## amorphous In-Al-Ga-O (cation ratio In:Al:Ga = 38:36:26)
ML-r2SCAN+rVV10 results
remark: a learned potential made the glass
E: 119 GPa

## amorphous Te-Ba-As (34 at.% Ba and 23 at.% As, balance Te)
ML-r2SCAN+rVV10 results
remark: a learned potential made the glass
E: 25.7 GPa

## amorphous Cr78Nb22 oxide
ML-r2SCAN+rVV10 results
remark: a learned potential made the glass
E: 47.1 GPa

## amorphous Nb52Pt48 oxide
ML-r2SCAN+rVV10 results
remark: a learned potential made the glass
E: 68 GPa

## amorphous As-Ge-Se (34 at.% Ge and 28 at.% Se, balance As)
ML-r2SCAN+rVV10 results
remark: a learned potential made the glass
E: 33.9 GPa

## amorphous Y43Sb15Te24S18
ML-r2SCAN+rVV10 results
remark: a learned potential made the glass
E: 50.0 GPa

## amorphous germanium tantalum oxide (Ge0.77Ta0.23O2.115)
ML-r2SCAN+rVV10 results
remark: a learned potential made the glass
E: 57 GPa

## amorphous Se-In-Ge-Sn (17 at.% In, 8 at.% Ge and 4 at.% Sn, balance Se)
ML-r2SCAN+rVV10 results
remark: a learned potential made the glass
E: 22.3 GPa

## amorphous Ni-Ir-N-Si (33 at.% Ir, 18 at.% N and 5 at.% Si, balance Ni)
ML-r2SCAN meta-GGA results
remark: a learned potential made the glass; the modulus is about 15% above a fully relaxed glass's
E: 133 GPa

## amorphous aluminum niobium titanium oxide (Nb/(Al+Nb+Ti) = 0.36, Ti/(Al+Nb+Ti) = 0.2)
ML-r2SCAN+rVV10 results
remark: a learned potential made the glass
E: 113 GPa

## amorphous silicon germanium barium oxide (Ge/(Si+Ge+Ba) = 0.3, Ba/(Si+Ge+Ba) = 0.05)
ML-r2SCAN+rVV10 results
remark: a learned potential made the glass
E: 57 GPa

## amorphous Mo54Mg29Ti10B7 oxide
ML-r2SCAN+rVV10 results
remark: a learned potential made the glass
E: 61 GPa

## amorphous titanium bismuth niobium oxide (Bi/(Ti+Bi+Nb) = 0.31, Nb/(Ti+Bi+Nb) = 0.24)
ML-r2SCAN+rVV10 results
remark: a learned potential made the glass
E: 82 GPa

## amorphous Si45Ag29Te26
ML-r2SCAN+rVV10 results
remark: a learned potential made the glass
E: 52.6 GPa

## amorphous Si58La30P7Te5 oxide
ML-r2SCAN+rVV10 results
remark: a learned potential made the glass
E: 65 GPa

## amorphous Al12In7Se81
ML-r2SCAN+rVV10 results
remark: a learned potential made the glass
E: 18.5 GPa

## Ni-Cu-Si glass (16 at.% Cu and 5 at.% Si, balance Ni)
ML-r2SCAN meta-GGA results
remark: a learned potential made the glass; the modulus is about 15% above a fully relaxed glass's
E: 121 GPa

## amorphous SiBON (23.7 at.% Si, 15.2 at.% B, 42.8 at.% O and 18.3 at.% N)
ML-r2SCAN+rVV10 results
remark: a learned potential made the glass
E: 84 GPa

## amorphous Te47Ta27La26 oxide
ML-r2SCAN+rVV10 results
remark: a learned potential made the glass
E: 57 GPa

## amorphous In45Sn41Ga14 oxide
ML-r2SCAN+rVV10 results
remark: a learned potential made the glass
E: 118 GPa

## amorphous tellurium titanium gallium zinc oxide (Ti/(Te+Ti+Ga+Zn) = 0.22, Ga/(Te+Ti+Ga+Zn) = 0.16, Zn/(Te+Ti+Ga+Zn) = 0.05)
ML-r2SCAN+rVV10 results
remark: a learned potential made the glass
E: 58 GPa

## amorphous silicon yttrium aluminum oxide (Y/(Si+Y+Al) = 0.46, Al/(Si+Y+Al) = 0.04)
ML-r2SCAN+rVV10 results
remark: a learned potential made the glass
E: 93 GPa

## La-B-Co glass (16 at.% B and 16 at.% Co, balance La)
ML-r2SCAN meta-GGA results
remark: a learned potential made the glass; the modulus is about 15% above a fully relaxed glass's
E: 31.1 GPa

## amorphous SiC0.28N0.72 (ρ = 2.894 g/cm³)
ML-r2SCAN+rVV10 results
remark: a learned potential made the glass
E: 259 GPa